Rb2Li4BiSb (space group Pmm2, No. 25) by ML-r2SCAN+rVV10 shifted to the HSE06 gap → direct optical absorption onset E_onset at 1 μm⁻¹ 1.63 eV
La2AlRu (space group Amm2, No. 38) by ML-r²SCAN → transport spin polarization P_t -1 %